Read every value below as a machine-learned estimate of what the stated method would give, not as a calculation or measurement. Some random noise has been added.

ML-estimated HSE06 puts the pair dissociation energy (energy needed to split the neutral pair into isolated neutral defects) for a complex of interstitial W and Mg on the Ge sublattice at nearest-neighbour separation in Ge at about 1.6 eV.
Entry for a pair of adjacent defects in SiGe comprising an extra Ta atom between lattice sites and P substituting for Ge (remark: all defects neutral): ML-estimated HSE06 pairwise binding energy = 0.7 eV.
For a system consisting of the Ni interstitial at the interface of VSn2 on Ge(111) (remark: an idealized interface), the ML-estimated r2SCAN segregation energy (best interface site versus semiconductor bulk, negative values favour pile-up) is about -1.98 eV.
In the ML-estimated r2SCAN description of one P atom in place of a host Si atom at the buried interface of TiPt8-covered Si(110) (remark: an idealized interface), the segregation energy (minimum dopant energy over interface sites minus its energy within the semiconductor) is about -0.5 eV.
In the case of zinc-blende CdTe containing an interstitial Ru atom and interstitial Sc as nearest neighbours, the binding energy (cost of moving the two defects far apart, all species neutral) from ML-estimated HSE06 is 2.4 eV.
For the work of separation after relaxation for Zn(0001)/Ga2O3(100) (β-gallia structure) with 11.4 atoms of Si per square nanometre between film and substrate (remark: not checked against measurements), the ML-estimated r2SCAN value is 0.4 J/m².
Note that the ML-estimated HSE06 pair binding energy (energy of the isolated neutral defects minus that of the neutral pair) for substitutional Se on the P site and the Ta interstitial on neighbouring sites in zinc-blende InP is 0.1 eV.
The ML-estimated HSE06 prediction for the defect-pair binding energy (all species neutral, positive for attraction) of an extra Pt atom between lattice sites directly beside substitutional Cu on the Si site in orthorhombic Si2N2O is 5.1 eV.
The table lists the ML-estimated HSE06 pair binding energy for a substitutional Be atom and B on a host lattice site in adjacent positions in the Ge lattice (remark: all defects neutral) as -0.3 eV.
Density functional theory with ML-estimated HSE06 puts the binding energy (energy released when two neutral defects form a neutral pair) for Ca on the Si sublattice with one C atom in an interstitial position as its nearest neighbour in silicon at 2.5 eV.
Checked the ML-estimated r2SCAN impurity-modified work of separation for Ag(111) bonded to Fe2P-type Pd2Si(11-21) with 8.5 atoms of Cl per square nanometre in between (remark: not checked against measurements) and got 0.24 J/m2.
